Predictions of a model fitted to DFT for real and hypothetical materials:

K₂GeSe₂S (C2/m, No. 12), S monovacancy, at the chemical potential limit most favorable to the defect; ML-r2SCAN+rVV10 with HSE06 band edges (remark: further charges may be stable); formation energy (E_F = E_g/2): 0.95 eV
RhSn₂/ZnSe(001) Schottky contact; ML-r2SCAN with HSE06 band edges (remark: this method failed a lab check); n-type SBH: 1.15 eV
Mg₂Sc₃Nb₃Pb₇O₂₂ (P6̄m2, No. 187), Bi atom occupying a Pb lattice site; ML-r2SCAN with HSE06 band edges (remark: further charges may be stable); (0/-) level relative to the valence band maximum: 2.79 eV
amorphous Be0.9Ba0.1O0.86N0.1 on monolayer MoS2; ML-r2SCAN with hybrid band edges (remark: a learned potential made the glass; this method failed a lab check); conduction band offset (Be₀.₉Ba₀.₁O₀.₈₆N₀.₁ relative to MoS₂): 3.81 eV
RbBaPaS₄ (100) surface (P1, No. 1); ML-r2SCAN+rVV10; specific surface energy: 0.48 J/m^2
amorphous Al52Mg35Li13 oxide; ML-r²SCAN (remark: a learned potential made the glass); static dielectric constant ε_0: 8.6
Cs₃Mn₂Br₇ (001) surface (I4/mmm, No. 139); ML-r²SCAN; ionization energy: 5.20 eV
ZnInAlS4 (P21/m), N on S's site; ML-DD-RSH-CAM (remark: further charges may be stable); (0/-) level relative to the valence band maximum: 1.20 eV
Zn-doped Ta at 600 K; ML-r²SCAN; Gibbs energy of GB segregation: -0.81 eV
Ta₂CuC (P6₃/mmc, No. 194); ML-r²SCAN; α_V/3 at room temperature: 6.8 10⁻⁶/K
amorphous Ge22Ta62Se16; ML-r2SCAN+rVV10 (remark: a learned potential made the glass); mass density ρ_m: 12.72 g/cm³
Ni2HgSnSe4 (I-42m), Se vacancy, in the growth that favours it most; ML-r2SCAN with HSE06 band edges (remark: further charges may be stable); formation energy (E_F = E_g/2): 1.21 eV
H₁₁C₁₃N₁₃ (I4/mmm, No. 139); ML-r2SCAN+rVV10; hole mass: 7.9 m_0
Pb (I4₁/amd, No. 141), Pb vacancy hopping, path: the easiest; ML-r2SCAN on a learned potential's paths; diffusion energy barrier: 0.14 eV
MnCrTiO₆ (P1̄, No. 2); ML-r2SCAN+U; effective mass of electrons: 5.6 m_0
Cu₆RhIr (101̄2) surface (P3̄1c, No. 163); ML-r²SCAN; workfunction: 4.87 eV
Pd₂ZnAg (101̄7) surface (R3̄m, No. 166); ML-r2SCAN+rVV10; workfunction: 4.63 eV
Sr(AsF₆)₂ (I4̄2d, No. 122); ML-HSE; predicted E_gap: 8.33 eV
C₇H₇Ag₂BrO₈S (P1̄, No. 2); ML-r2SCAN+rVV10; effective mass of electrons: 6.1 m_0
Ta₄GeN₃ (0001) surface (P6₃/mmc, No. 194); ML-r²SCAN; workfunction: 5.31 eV
Y2Cu7Al (R3m); ML-r²SCAN; ΔE_f: -0.23 eV atom⁻¹
Lu₅Si₃/H-terminated diamond(001) Schottky contact; ML-r2SCAN with HSE06 band edges (remark: this method failed a lab check); n-type SBH: 4.35 eV
Lu₀.₄₉Al₀.₃₉Hf₀.₁₂O₁.₅₆ glass; ML-r2SCAN+rVV10 (remark: a learned potential made the glass); formation energy: -3.56 eV atom⁻¹
AsHSe₂ (100) surface (Pna2₁, No. 33); ML-GGA-PBEsol; specific surface energy: 0.10 J/m^2
Cu₂MgGeTe₄ (110) surface (I4̄2m, No. 121); ML-r2SCAN+rVV10; ionization energy: 5.23 eV
amorphous S65Ca35 oxynitride with 51% N; ML-r2SCAN+rVV10 (remark: a learned potential made the glass); mass density ρ_m: 3.17 g/cm³
GaAsP (P fraction 0.3125)/AlP interface, pseudomorphic on AlAs₀.₈₁₂₅P₀.₁₈₇₅(110); ML-HSE06 with spin–orbit coupling (remark: this method failed a lab check); valence band step from AlP to GaAs₀.₆₈₇₅P₀.₃₁₂₅: 0.85 eV
U₃Al₂InMoO₁₅ (R3, No. 146), neutral O monovacancy, O-rich conditions; ML-r²SCAN; defect formation energy: 4.39 eV
TlFe2Cl6 (P-31m), (0001) surface; ML-r²SCAN; workfunction: 4.96 eV
In6Ga2AsP7 (P21); ML-HSE06 with spin-orbit coupling where it matters, over all directions; effective mass of electrons: 0.095 m_0
KCr(SO₄)₂ (P3̄, No. 147); ML-HSE; high-frequency relative permittivity: 2.63
KBiS2 (R-3m); ML-r²SCAN; total (electronic + ionic) dielectric constant: 47.2